Estimates, from a fitted model

For each compound: ML-estimated relative permittivity; ML-estimated highest phonon frequency [cm⁻¹]; ML-estimated Debye temperature [K]; ML-estimated enthalpy of formation from the elements [eV/at.]
AlLu₆TbS₃O₉: 14.2 687 374 -3.5
Y₀.₉₄PBi₀.₀₆O₄: 9.3 1073 527 -3.3
Ba₄B₃YO₁₀: 11.7 1299 348 -3.2
ClF5: 4.06 879 184 -0.71
NdC₃H₉ClO₁₀: 6.0 3491 337 -1.4
RbH₃SeI₆O₁₉: 12.0 1460 219 -0.59
Ba₃As₂PbO₉: 21.4 842 299 -2.4
Sr₀.₁₅Ca₂.₈₅Cu₅Si₉O₂₆: 6.9 1111 536 -2.7
BeSb2O6: 10.9 929 631 -1.9
Ge₃As₄O₁₂: 7.3 912 303 -1.6
Na3LuGe2O7: 8.0 853 386 -2.4
Hf2MgS6: 16.7 375 270 -1.6
Ga₀.₉₅In₀.₀₅N: 10.0 702 608 -0.68
Pb₄Mg₃CaO₁₂: 17.9 641 405 -1.8
NbTiHoO₆: 25.6 866 481 -3.4
Al0.55In0.45P: 10.8 434 391 -0.55
ZrTm₂O₅: 14.8 750 435 -3.9
Zn₄YB₃O₁₀: 9.1 1278 479 -2.5
Nb₂ZrMgS₈: 35.9 421 303 -1.3
Nb₃LaCa₃O₁₂: 34.1 841 473 -3.3
PCl₅: 4.28 608 160 -0.75
orthorhombic Pt₃SnO₈ (No. 60): 12.4 755 428 -0.9
TaSnDyO₆: 19.6 818 451 -3.0
La₃.₆Mg₃H₀.₄O₁₀: 25.6 850 485 -3.3
Ga₁.₃In₀.₇O₃: 11.0 730 502 -2.1
ErTb₂Ba₂Cs₆Br₁₉: 7.9 197 132 -2.3
MnCrCl₅: 6.2 368 237 -1.5
YAl3B4S12: 9.7 930 366 -1.0
Bi₀.₅₃Y₀.₄₇VO₄: 25.0 891 364 -2.5
FeNa₃O₂: 9.3 541 354 -1.4
MnYS₃: 17.6 351 326 -1.6
HgSr₂Se₂S: 14.5 276 203 -1.6